Estimated by a model fitted to DFT

Q: What does ML-r2SCAN+rVV10 give for Cs (100)/Ca$_2$AsI (10-14) (remark: this method failed a lab check: work of separation)?
A: The work of interfacial separation is 0.27 J/m2.

Task: estimate the ML-r2SCAN+rVV10 result for TaIr$_3$ (110)/Hf (10-11).
Answer: work of interfacial separation 6.06 J/m2

Q: What does ML-r2SCAN+rVV10 give for CoAl (110) bonded to La$_2$SiO$_5$ (−101) (X1 oxyorthosilicate type) (remark: this method failed a lab check: a work of adhesion's change between two substrates)?
A: The work of separation (WoS) is 1.26 J/m2.

Q: What does ML-r2SCAN+rVV10 give for Zn(0001) on Mo2C(111) (ζ-Fe2N structure) (remark: this method has passed no lab check, and failed one on pairs that react)?
A: The work of separation (WoS) is 2.63 J/m2.

Task: estimate the ML-r2SCAN+rVV10 result for Ti$_3$InN (100)/BaMoO$_3$ (100).
Answer: work of interfacial separation 5 J/m2

Task: estimate the ML-r2SCAN+rVV10 result for Mg (0001) bonded to ZrC (110) (rock salt type) (remark: this method has passed no lab check, and failed one on pairs that react).
Answer: work of separation (WoS) 2.72 J/m2

Task: estimate the ML-r2SCAN+rVV10 result for TiN (100)/Lu$_2$Ti$_2$O$_7$ (100) (remark: this method failed a lab check: work of separation).
Answer: work of interfacial separation 1.27 J/m2

Task: estimate the ML-r2SCAN+rVV10 result for Cu (110)/Ni$_2$B (211).
Answer: work of interfacial separation 3.57 J/m2

Q: What does ML-r2SCAN+rVV10 give for Fe$_3$Al$_2$Si$_4$ (010)/SrMg (110)?
A: The work of interfacial separation is 2.17 J/m2.

Q: What does ML-r2SCAN+rVV10 give for NaNO$_3$ (10-11)/KF (100)?
A: The work of interfacial separation is 0.33 J/m2.

Task: estimate the ML-r2SCAN+rVV10 result for Zr(0001) on Li3PO4(010) (lithiophosphate structure) (remark: this method failed a lab check: a work of adhesion's change between two substrates).
Answer: work of separation (WoS) 0.95 J/m2

Task: estimate the ML-r2SCAN+rVV10 result for PdSi (011)/InGaN$_2$ (010) [wurtzite (10-10)] (remark: this method failed a lab check: work of separation).
Answer: work of interfacial separation 3.33 J/m2

Task: estimate the ML-r2SCAN+rVV10 result for BaTe$_2$ (112)/CuBr (110).
Answer: work of interfacial separation 0.64 J/m2

Task: estimate the ML-r2SCAN+rVV10 result for fcc Co (110)/Sn$_2$S$_3$ (001) (remark: this method failed a lab check: work of separation).
Answer: work of interfacial separation 2.07 J/m2

Q: What does ML-r2SCAN+rVV10 give for LiZnN (110)/AlGaAs$_2$ (100) [zincblende (110)]?
A: The work of interfacial separation is 1.37 J/m2.

Q: What does ML-r2SCAN+rVV10 give for Ta$_2$C (01-11)/ZrGeTe$_4$ (010) (remark: this method failed a lab check: work of separation)?
A: The work of interfacial separation is 1.35 J/m2.